Compound & Method & Valence offset (film less substrate) [eV] \\
\hline
cuprite Cu$_2$O (111) with a cubic SrTiO$_3$ (110) overlayer & ML-r²SCAN+rVV10 with HSE06 band edges & -2.14 \\